Surrogate-model predictions

The La_Si-N_O pair in HfSiO4 (I41/amd) was studied in ML-predicted HSE06 (remark: shallow levels aren't counted), where its thermodynamic +4/+3 level above the valence band equals 1.43 eV.
Within ML-estimated HSE06, a nearest-neighbor pair of an extra, interstitial N atom and Zr in place of one Al atom in θ-Al2O3 (remark: shallow levels aren't counted) is found to have a ε(+2/+1) − E_V of 1.44 eV.